Machine-learning estimates for known or invented materials.

At the ML-HSE level, Cs3Mg2Cl7 (No. 139) shows an estimated minimum direct band gap with spin-orbit coupling of 6.1 eV.
At the ML-r2SCAN+rVV10 level, CaHgBr2 (No. 166) shows an estimated minimum direct band gap with spin-orbit coupling of 3.7 eV.
According to ML-HSE, Ba2Cd2O2TeSe (No. 156) has an estimated minimum direct band gap with spin-orbit coupling of 1.4 eV.
According to ML-HSE, ordered RbZnAs0.5P0.5 (No. 187) has an estimated minimum direct band gap with spin-orbit coupling of 1.2 eV.
At the ML-HSE level, ordered AlZnTe0.6S0.4As (No. 1) shows an estimated minimum direct band gap with spin-orbit coupling of 2.2 eV.
At the ML-HSE level, Li3SnP7 (No. 11) shows an estimated minimum direct band gap with spin-orbit coupling of 1.6 eV.
At the ML-r2SCAN+rVV10 level, Dy4SnSe7 (No. 7) (remark: 4f levels left out) shows an estimated minimum direct band gap with spin-orbit coupling of 1.3 eV.
According to ML-HSE, Li4PdZrO6 (No. 5) has an estimated minimum direct band gap with spin-orbit coupling of 3.7 eV.
At the ML-HSE level, K3Li2ClO6 (No. 12) shows an estimated minimum direct band gap with spin-orbit coupling of 3.7 eV.
According to ML-HSE, C11H18EuI2N4O3 (No. 2) has an estimated minimum direct band gap with spin-orbit coupling of 1.6 eV.
At the ML-r2SCAN+rVV10 level, YAg2AlSe4 (No. 82) shows an estimated minimum direct band gap with spin-orbit coupling of 1.9 eV.
According to ML-r²SCAN, AlHoW2O8 (C2/c) (remark: 4f levels left out) has an estimated minimum direct band gap with spin-orbit coupling of 1.2 eV.
According to ML-r2SCAN+rVV10, Al4BaSe7 (Pmn21) has an estimated minimum direct band gap with spin-orbit coupling of 2.9 eV.
According to ML-r²SCAN, Ba3Na2Pt3F14 (No. 12) has an estimated minimum direct band gap with spin-orbit coupling of 2.0 eV.
At the ML-GW (G0W0@r2SCAN) level, Co2As3IrO9 (No. 194) shows an estimated minimum direct band gap with spin-orbit coupling of 3.1 eV.
According to ML-HSE, Tl2Sn2S3 (No. 15) has an estimated minimum direct band gap with spin-orbit coupling of 1.4 eV.
According to ML-GW (G0W0@HSE06), InGeS3 (No. 12) has an estimated minimum direct band gap with spin-orbit coupling of 2.3 eV.
According to ML-HSE, Tl2(SH)Cl (No. 11) has an estimated minimum direct band gap with spin-orbit coupling of 2.3 eV.
At the ML-HSE level, RbZnGaAg2Te9 (No. 47) shows an estimated minimum direct band gap with spin-orbit coupling of 0.9 eV.
At the ML-HSE level, LiZn2ReN4 (No. 31) shows an estimated minimum direct band gap with spin-orbit coupling of 3.4 eV.
According to ML-r²SCAN, SrTcH9 (No. 194) has an estimated minimum direct band gap with spin-orbit coupling of 3.8 eV.
At the ML-r2SCAN+rVV10 level, HgAl2I8 (No. 12) shows an estimated minimum direct band gap with spin-orbit coupling of 1.8 eV.
According to ML-r²SCAN, Ca2SnSe3 (No. 164) has an estimated minimum direct band gap with spin-orbit coupling of 1.6 eV.
According to ML-r²SCAN, Sn3AsS4I3 (R3) has an estimated minimum direct band gap with spin-orbit coupling of 2.0 eV.
According to ML-r2SCAN+rVV10, PbAgBr3 (P21/m) has an estimated minimum direct band gap with spin-orbit coupling of 2.4 eV.
According to ML-HSE, LaH3 (lanthanum trihydride) (No. 165) has an estimated minimum direct band gap with spin-orbit coupling of 1.5 eV.
At the ML-GW (G0W0@r2SCAN) level, Sc2GeSe4 (No. 12) shows an estimated minimum direct band gap with spin-orbit coupling of 1.7 eV.
At the ML-r2SCAN+rVV10 level, SrYAgSe2S (No. 47) shows an estimated minimum direct band gap with spin-orbit coupling of 1.7 eV.
According to ML-HSE, BaAu2As4 (No. 70) has an estimated minimum direct band gap with spin-orbit coupling of 0.8 eV.
At the ML-HSE level, Rb5Ba4Sr6Cd10Sb15 (Pnma) shows an estimated minimum direct band gap with spin-orbit coupling of 0.6 eV.
According to ML-r²SCAN, La2SiTaN5 (No. 36) has an estimated minimum direct band gap with spin-orbit coupling of 1.2 eV.
At the ML-r²SCAN level, KLa5S8 (No. 82) shows an estimated minimum direct band gap with spin-orbit coupling of 2.4 eV.